Within an ML model of a dielectric-dependent hybrid+SOC, the interface of LaScO3 with Ba0.5Sr0.5TiO3 (substrate: KTaO3(001)) (remark: this method failed a lab check) is found to have a barrier height for electrons going from LaScO3 to Ba0.5Sr0.5TiO3 of -2.70 eV. Within an ML model of a dielectric-dependent hybrid+SOC, the interface of Ba0.5Sr0.5HfO3 with Sr0.5Ca0.5Sn0.25Ti0.75O3 (substrate: AgTaO3(001)) (remark: this method failed a lab check) is found to have a barrier height for electrons going from Ba0.5Sr0.5HfO3 to Sr0.5Ca0.5Sn0.25Ti0.75O3 of -1.66 eV. Within an ML model of a dielectric-dependent hybrid+SOC, the interface of β-(In0.25Ga0.75)2O3 with β-Al0.5In0.25Ga1.25O3 (substrate: β-Al0.5In0.25Ga1.25O3(010)) (remark: this method failed a lab check) is found to have a barrier height for electrons going from β-In0.5Ga1.5O3 to β-Al0.5In0.25Ga1.25O3 of 0.69 eV. Within an ML model of a dielectric-dependent hybrid+SOC, the interface of β-(Al0.25Ga0.75)2O3 with β-(Al0.75In0.25)2O3 (substrate: β-Al0.75Ga1.25O3(001)) (remark: this method failed a lab check) is found to have a barrier height for electrons going from β-Al0.5Ga1.5O3 to β-Al1.5In0.5O3 of 0.35 eV. Within an ML model of a dielectric-dependent hybrid+SOC, CaTi0.75Ge0.25O3/SrSnO3 on LaAlO3(001) (remark: this method failed a lab check) is found to have a barrier height for electrons going from CaTi0.75Ge0.25O3 to SrSnO3 of 0.13 eV. Within an ML model of a dielectric-dependent hybrid+SOC, the interface of BiLuO3 with Ba0.5Pb0.5TiO3 (substrate: PbHfO3(001)) (remark: this method failed a lab check) is found to have a barrier height for electrons going from BiLuO3 to Ba0.5Pb0.5TiO3 of -1.28 eV. Within an ML model of a dielectric-dependent hybrid+SOC, the interface of β-(Al0.125Ga0.875)2O3 with β-Al0.25In0.5Ga1.25O3 (substrate: β-Al1.5In0.25Ga0.25O3(010)) (remark: this method failed a lab check) is found to have a barrier height for electrons going from β-Al0.25Ga1.75O3 to β-Al0.25In0.5Ga1.25O3 of -0.62 eV. the interface of Ca0.5Pb0.5Zr0.5Ge0.5O3 with KNbO3 (substrate: SrTiO3(001)) was studied in an ML model of a dielectric-dependent hybrid+SOC (remark: this method failed a lab check), where its barrier height for electrons going from Ca0.5Pb0.5Zr0.5Ge0.5O3 to KNbO3 equals -2.61 eV. the interface of SrHfO3 with Ba0.5Pb0.5Hf0.75Ti0.25O3 (substrate: PbSnO3(001)) was studied in an ML model of a dielectric-dependent hybrid+SOC (remark: this method failed a lab check), where its barrier height for electrons going from SrHfO3 to Ba0.5Pb0.5Hf0.75Ti0.25O3 equals -1.68 eV. Within an ML model of a dielectric-dependent hybrid+SOC, the interface of NaSbO3 with BiInO3 (substrate: KTa0.25Nb0.75O3(001)) (remark: this method failed a lab check) is found to have a barrier height for electrons going from NaSbO3 to BiInO3 of 2.14 eV. Within an ML model of a dielectric-dependent hybrid+SOC, the interface of Sr0.5Pb0.5TiO3 with BaSnO3 (substrate: GdScO3(001)) (remark: this method failed a lab check) is found to have a barrier height for electrons going from Sr0.5Pb0.5TiO3 to BaSnO3 of -0.57 eV. Within an ML model of a dielectric-dependent hybrid+SOC, the interface of La0.5Bi0.5Ga0.25Sc0.75O3 with Sr0.5Pb0.5HfO3 (substrate: LaInO3(001)) (remark: this method failed a lab check) is found to have a barrier height for electrons going from La0.5Bi0.5Ga0.25Sc0.75O3 to Sr0.5Pb0.5HfO3 of 0.63 eV. Within an ML model of a dielectric-dependent hybrid+SOC, the interface of β-Al0.75In0.5Ga0.75O3 with β-(Al0.25Ga0.75)2O3 (substrate: β-AlGaO3(001)) (remark: this method failed a lab check) is found to have a barrier height for electrons going from β-Al0.75In0.5Ga0.75O3 to β-Al0.5Ga1.5O3 of 0.48 eV. Within an ML model of a dielectric-dependent hybrid+SOC, the interface of β-(Al0.375Ga0.625)2O3 with β-(Al0.625Ga0.375)2O3 (substrate: β-Al0.25In0.25Ga1.5O3(010)) (remark: this method failed a lab check) is found to have a barrier height for electrons going from β-Al0.75Ga1.25O3 to β-Al1.25Ga0.75O3 of 0.50 eV. the interface of La0.5Bi0.5Al0.25Sc0.75O3 with Sr0.5Ca0.5Zr0.25Sn0.75O3 (substrate: KNbO3(001)) was studied in an ML model of a dielectric-dependent hybrid+SOC (remark: this method failed a lab check), where its barrier height for electrons going from La0.5Bi0.5Al0.25Sc0.75O3 to Sr0.5Ca0.5Zr0.25Sn0.75O3 equals 0.31 eV. the interface of BiAl0.75Sc0.25O3 with LaAlO3 (substrate: LSAT(001)) was studied in an ML model of a dielectric-dependent hybrid+SOC (remark: this method failed a lab check), where its barrier height for electrons going from BiAl0.75Sc0.25O3 to LaAlO3 equals 1.53 eV. Within an ML model of a dielectric-dependent hybrid+SOC, the interface of β-(Al0.625Ga0.375)2O3 with β-(In0.125Ga0.875)2O3 (substrate: β-Al1.25Ga0.75O3(001)) (remark: this method failed a lab check) is found to have a barrier height for electrons going from β-Al1.25Ga0.75O3 to β-In0.25Ga1.75O3 of -1.47 eV. the interface of β-(In0.125Ga0.875)2O3 with β-Al0.75In0.5Ga0.75O3 (substrate: β-AlGaO3(001)) was studied in an ML model of a dielectric-dependent hybrid+SOC (remark: this method failed a lab check), where its barrier height for electrons going from β-In0.25Ga1.75O3 to β-Al0.75In0.5Ga0.75O3 equals 0.17 eV. Within an ML model of a dielectric-dependent hybrid+SOC, the interface of La0.5Bi0.5Al0.25Sc0.75O3 with La0.5Y0.5Al0.75Ga0.25O3 (substrate: PbTiO3(001)) (remark: this method failed a lab check) is found to have a barrier height for electrons going from La0.5Bi0.5Al0.25Sc0.75O3 to La0.5Y0.5Al0.75Ga0.25O3 of 2.07 eV. Within an ML model of a dielectric-dependent hybrid+SOC, the interface of PbZr0.75Ti0.25O3 with LaScO3 (substrate: BaZrO3(001)) (remark: this method failed a lab check) is found to have a barrier height for electrons going from PbZr0.75Ti0.25O3 to LaScO3 of 1.91 eV. the interface of Ca0.5Sr0.5HfO3 with PbZr0.5Sn0.5O3 (substrate: SmScO3(001)) was studied in an ML model of a dielectric-dependent hybrid+SOC (remark: this method failed a lab check), where its barrier height for electrons going from Ca0.5Sr0.5HfO3 to PbZr0.5Sn0.5O3 equals -2.24 eV. Within an ML model of a dielectric-dependent hybrid+SOC, Ba0.5Pb0.5TiO3/SrTiO3 on CaZr0.75Ti0.25O3(001) (remark: this method failed a lab check) is found to have a barrier height for electrons going from Ba0.5Pb0.5TiO3 to SrTiO3 of 0.26 eV. the interface of β-(In0.125Ga0.875)2O3 with β-AlIn0.25Ga0.75O3 (substrate: β-Ga2O3(010)) was studied in an ML model of a dielectric-dependent hybrid+SOC (remark: this method failed a lab check), where its barrier height for electrons going from β-In0.25Ga1.75O3 to β-AlIn0.25Ga0.75O3 equals 0.86 eV. the interface of KNbO3 with La0.5Y0.5Sc0.5In0.5O3 (substrate: KNbTe3(001)) was studied in an ML model of a dielectric-dependent hybrid+SOC (remark: this method failed a lab check), where its barrier height for electrons going from KNbO3 to La0.5Y0.5Sc0.5In0.5O3 equals 3.42 eV.